Machine-learning estimates for materials that may not exist.

Compound, Symmetry, Case, Functional, Remark, Result
Ti3Ba4O10, No. 42, "Al dopant on a Ti site, in the growth that favours it most", ML-r²SCAN with HSE06 band edges, further charges may be stable, formation energy (E_F = E_g/2) 0.25 eV
Al3GaN4, No. 6, Zn dopant on a Ga site, "an ML model of the study of a defect (r²SCAN, against HSE06's band edges)", further charges may be stable, ΔH_f of the defect at E_F = E_VBM + E_g/2 in its most favorable growth limit 1.22 eV
MgGeO3 (magnesium metagermanate), No. 63, Zn at an interstitial site, "an ML model of the study of a defect (r²SCAN, against HSE06's band edges, with one trapped carrier's self-interaction removed)", further charges may be stable, ΔH_f of the defect at E_F = E_VBM + E_g/2 in its most favorable growth limit 3.79 eV
V2TiBaS5, No. 164, "Sb dopant on a S site, in the growth that favours it most", ML-r²SCAN with HSE06 band edges, further charges may be stable, formation energy (E_F = E_g/2) 1.35 eV
AgLa3SiS7, No. 173, "Ba dopant on a La site, in the growth that favours it most", ML-r²SCAN with HSE06 band edges, further charges may be stable, formation energy (E_F = E_g/2) 0.06 eV
ZnS (zinc sulphide), No. 186, "F dopant on a S site, in the growth that favours it most", ML-r²SCAN with HSE06 band edges, further charges may be stable, formation energy (E_F = E_g/2) 1.01 eV
HgMgSi2P4, No. 82, "In dopant on a Mg site, in the growth that favours it most", ML-r²SCAN with HSE06 band edges, further charges may be stable, formation energy (E_F = E_g/2) 0.07 eV
K3Sb (potassium antimonide), No. 225, "Se dopant on a Sb site, in the growth that favours it most", ML-r²SCAN+rVV10 with HSE06 band edges, further charges may be stable, formation energy (E_F = E_g/2) 0.23 eV
MgCa3O4, No. 65, "F dopant on an O site, in the growth that favours it most", ML-r²SCAN with HSE06 band edges, further charges may be stable, formation energy (E_F = E_g/2) -0.87 eV
RuCo2O4, No. 70, "Co vacancy, in the growth that favours it most", ML-r²SCAN with HSE06 band edges, further charges may be stable, formation energy (E_F = E_g/2) 0.74 eV
CaIn2O4 (calcium indate), No. 227, "La dopant on a Ca site, in the growth that favours it most", ML-r²SCAN with HSE06 band edges, further charges may be stable, formation energy (E_F = E_g/2) -0.89 eV
Hf2PtBa4O10, No. 18, "Tb dopant on a Hf site, in the growth that favours it most", ML-r²SCAN with HSE06 band edges, further charges may be stable, formation energy (E_F = E_g/2) -0.38 eV
HgAg2SiS4, No. 31, "S vacancy, in the growth that favours it most", ML-r²SCAN with HSE06 band edges, further charges may be stable, formation energy (E_F = E_g/2) 1.26 eV
Ag2ZnSnTeS3, P1, "Sn vacancy, in the growth that favours it most", ML-r²SCAN with HSE06 band edges, further charges may be stable, formation energy (E_F = E_g/2) 2.31 eV
MoLa6O12, No. 148, "Zr dopant on a La site, in the growth that favours it most", ML-r²SCAN with HSE06 band edges, further charges may be stable, formation energy (E_F = E_g/2) -0.28 eV
CuAgSi2S4, No. 121, "Ga dopant on a Cu site, in the growth that favours it most", ML-r²SCAN with HSE06 band edges, further charges may be stable, formation energy (E_F = E_g/2) 1.91 eV
MgP3O9, Cc, "Li on Mg's site, in the growth that favours it most", ML-r²SCAN with HSE06 band edges, further charges may be stable, formation energy (E_F = E_g/2) 0.62 eV
AlInP2, No. 115, Fe at an interstitial site, "an ML model of the study of a defect (r²SCAN, against HSE06's band edges)", further charges may be stable, ΔH_f of the defect at E_F = E_VBM + E_g/2 in its most favorable growth limit 2.46 eV
Bi4O4Se3, No. 38, Sn dopant on a Bi site, "an ML model of the study of a defect (r²SCAN, against HSE06's band edges)", further charges may be stable, ΔH_f of the defect at E_F = E_VBM + E_g/2 in its most favorable growth limit 1.32 eV
Zn2TeSe, No. 115, Ag dopant on a Zn site, "an ML model of the study of a defect (r²SCAN+rVV10, against HSE06's band edges)", further charges may be stable, ΔH_f of the defect at E_F = E_VBM + E_g/2 in its most favorable growth limit 0.24 eV
ZnMg5S6, No. 12, "interstitial Mg, in the growth that favours it most", ML-r²SCAN with HSE06 band edges, further charges may be stable, formation energy (E_F = E_g/2) 2.80 eV
MgBa2As2, No. 36, "In dopant on a Mg site, in the growth that favours it most", ML-r²SCAN+rVV10 with HSE06 band edges, further charges may be stable, formation energy (E_F = E_g/2) 0.17 eV
Li3NbO4 (lithium orthoniobate), No. 12, "Li vacancy, in the growth that favours it most", ML-r²SCAN with HSE06 band edges, further charges may be stable, formation energy (E_F = E_g/2) 0.54 eV
GaAlP2, P-4m2, Ge on P's site, "an ML model of the study of a defect (r²SCAN, against HSE06's band edges)", further charges may be stable, ΔH_f of the defect at E_F = E_VBM + E_g/2 in its most favorable growth limit 0.95 eV
KZnScS3, Cmcm, Y on Sc's site, "an ML model of the study of a defect (r²SCAN, against HSE06's band edges)", further charges may be stable, ΔH_f of the defect at E_F = E_VBM + E_g/2 in its most favorable growth limit 0.03 eV
MnSrTeO, No. 25, "interstitial O, in the growth that favours it most", ML-r²SCAN+rVV10 with HSE06 band edges, further charges may be stable, formation energy (E_F = E_g/2) 1.11 eV
Ca3Al3SbSi2O14, P321, interstitial Cu, "an ML model of the study of a defect (r²SCAN, against HSE06's band edges)", further charges may be stable, ΔH_f of the defect at E_F = E_VBM + E_g/2 in its most favorable growth limit 2.17 eV
In2Sr3N4, No. 15, "H at an interstitial site, in the growth that favours it most", ML-r²SCAN with HSE06 band edges, further charges may be stable, formation energy (E_F = E_g/2) 0.28 eV
NbBi3O7, No. 20, Li at an interstitial site, "an ML model of the study of a defect (r²SCAN, against HSE06's band edges, with one trapped carrier's self-interaction removed)", further charges may be stable, ΔH_f of the defect at E_F = E_VBM + E_g/2 in its most favorable growth limit 0.58 eV
yttrium zirconate pyrochlore, -, "O vacancy, in the growth that favours it most", ML-r²SCAN with HSE06 band edges, further charges may be stable, formation energy (E_F = E_g/2) -1.67 eV
trigonal magnesium antimonide, -, "Cu dopant on a Mg site, in the growth that favours it most", ML-r²SCAN+rVV10 with HSE06 band edges, further charges may be stable, formation energy (E_F = E_g/2) 0.58 eV
SnSc2Se4, No. 62, H at an interstitial site, "an ML model of the study of a defect (r²SCAN+rVV10, against HSE06's band edges)", further charges may be stable, ΔH_f of the defect at E_F = E_VBM + E_g/2 in its most favorable growth limit 1.50 eV